Calculated results with some random noise added

| Crystal | Symmetry | Case | Theory | Remark | Pairing energy ((C_O-Cu_i)^{3-} from C_O^{2-} + Cu_i^{1-}, positive = bound) [eV] |
|---|---|---|---|---|---|
| monoclinic HfO2 | P21/c | C on O's site next to interstitial Cu | approximate HSE06 | the host may rearrange around C_O–Cu_i(-3); a level of C_O–Cu_i may be missing | 0.72 |